Surrogate-model predictions

zincblende zinc(II) selenide (space group #216), Na–Sc complex (Na<sub>i</sub>–Sc<sub>Zn</sub>)
functional: estimated HSE06
E<sub>bind</sub> (energy released on pairing) for E<sub>F</sub> at the VBM: -0.32 eV

4H-silicon carbide, Cl–F complex (Cl<sub>i</sub>–F<sub>C</sub>)
functional: ML-predicted HSE06
E<sub>bind</sub> (energy released on pairing) for neutral pair from neutral constituents: 4.06 eV

HfO2 (space group Pca21), Li on Hf's site next to interstitial F
functional: estimated HSE06
E<sub>bind</sub> (energy released on pairing) for (Li<sub>Hf</sub>–F<sub>i</sub>)<sup>-2</sup> from Li<sub>Hf</sub><sup>-1</sup> + F<sub>i</sub><sup>-1</sup>: 1.47 eV

periclase (magnesia), N–Cd complex (N<sub>O</sub>–Cd<sub>Mg</sub>)
functional: estimated HSE06
E<sub>bind</sub> (energy released on pairing) for (Cd<sub>Mg</sub>–N<sub>O</sub>)<sup>-1</sup> from Cd<sub>Mg</sub><sup>0</sup> + N<sub>O</sub><sup>-1</sup>: 0.33 eV